Formula, Space group, Functional, Remark, Result
amorphous As31Si8Te38Se23, -, an ML model of a learned potential, -, density (d) 4.68 g/cm3
Al0.5625Ga0.4375As/GaAs0.875P0.125 heterojunction on a (001) ZnSe0.375Te0.625 substrate, -, ML-HSE06 with spin–orbit coupling, this method failed a lab check, CBM of GaAs0.875P0.125 relative to Al0.5625Ga0.4375As -0.44 eV
MnIr5, Amm2, ML-r2SCAN meta-GGA, -, shear modulus 158 GPa
(1 1 2)-oriented La5RhSe4 surface, "I4/mmm, no. 139", ML-r2SCAN meta-GGA, -, meta-GGA (r2SCAN) adsorption energy for *H -0.68 eV